Ca₃Al₆GeSb₃P₇(010) (Cm) by an ML model of the study of adsorption in HSE06 (starting from r²SCAN+rVV10's structures) -> adsorption energy of O by HSE06 -0.78 eV
Co₃Ir intermetallic (P6̄m2), (0001) slab by ML-r²SCAN -> adsorption energy of NH3 by r2SCAN -0.96 eV